Q: What does ML-r²SCAN give for monoclinic TmLi2 (space group C2/m, #12)?
A: The spectral extent of optical hyperbolicity is 0.000 eV.

Q: What does ML-r²SCAN give for ZrAu5Se2 (space group Immm)?
A: The spectral extent of optical hyperbolicity is 0.001 eV.

Q: What does ML-r²SCAN give for VRh6Te (space group P4/mmm)?
A: The spectral extent of optical hyperbolicity is 0.000 eV.

Q: What does ML-r²SCAN give for orthorhombic Ta5WAu2 (space group Immm, #71)?
A: The spectral extent of optical hyperbolicity is 0.000 eV.

Q: What does ML-r²SCAN give for rhombohedral Sr2Pt3In (space group R-3m, #166)?
A: The spectral extent of optical hyperbolicity is 0.000 eV.

Q: What does ML-r²SCAN give for tetragonal Ni2GeGa2 (space group P4/mbm, #127)?
A: The spectral extent of optical hyperbolicity is 0.000 eV.

Q: What does ML-r²SCAN give for tetragonal Mg6Al3Pt4Au8 (space group I4/mmm, #139)?
A: The spectral extent of optical hyperbolicity is 0.000 eV.

Task: estimate the ML-r²SCAN result for orthorhombic Y2PdMg3 (space group Pmm2, #25).
Answer: spectral extent of optical hyperbolicity 0.000 eV

Task: estimate the ML-r²SCAN result for TaFe2SiB (space group I4mm).
Answer: spectral extent of optical hyperbolicity 0.000 eV

Task: estimate the ML-r²SCAN result for WAuIr4 (space group Cmmm).
Answer: spectral extent of optical hyperbolicity 0.000 eV

Task: estimate the ML-r²SCAN result for orthorhombic La28PaCu24Pt7 (space group Pmm2, #25).
Answer: spectral extent of optical hyperbolicity 0.000 eV

Q: What does ML-r²SCAN give for orthorhombic Ba2Al3Si (space group Pmm2, #25)?
A: The spectral extent of optical hyperbolicity is 0.000 eV.

Q: What does ML-r²SCAN give for orthorhombic Ba6ZnAg5 (space group Immm, #71)?
A: The spectral extent of optical hyperbolicity is 0.000 eV.

Q: What does ML-r²SCAN give for trigonal Be8Si2Pd2CN (space group P-3m1, #164)?
A: The spectral extent of optical hyperbolicity is 0.019 eV.

Q: What does ML-r²SCAN give for YAuAl2 (space group P321)?
A: The spectral extent of optical hyperbolicity is 0.000 eV.

Task: estimate the ML-r²SCAN result for rhombohedral HfZrZnC (space group R3m, #160).
Answer: spectral extent of optical hyperbolicity 0.000 eV

Q: What does ML-r²SCAN give for hexagonal Y12Mg3FeRh5 (space group P-62m, #189)?
A: The spectral extent of optical hyperbolicity is 0.000 eV.

Q: What does ML-r²SCAN give for triclinic Li3Ca3Sn2P6Pd3 (space group P-1, #2)?
A: The spectral extent of optical hyperbolicity is 0.132 eV.

Q: What does ML-r2SCAN+rVV10 give for trigonal GaTaSe4 (space group P-3m1, #164)?
A: The spectral extent of optical hyperbolicity is 0.000 eV.

Task: estimate the ML-r²SCAN result for CaY2Mg2Mn2AlAu3 (space group R-3m).
Answer: spectral extent of optical hyperbolicity 0.000 eV

Task: estimate the ML-r²SCAN result for monoclinic Y5AuGe (space group C2/c, #15).
Answer: spectral extent of optical hyperbolicity 0.000 eV

Task: estimate the ML-r²SCAN result for hexagonal HfNbON (space group P-6m2, #187).
Answer: spectral extent of optical hyperbolicity 0.000 eV

Q: What does ML-r²SCAN give for monoclinic LaSc3In24Bi4 (space group C2/m, #12)?
A: The spectral extent of optical hyperbolicity is 0.000 eV.

Task: estimate the ML-r²SCAN result for monoclinic FeGa2Ge (space group P21/c, #14).
Answer: spectral extent of optical hyperbolicity 0.000 eV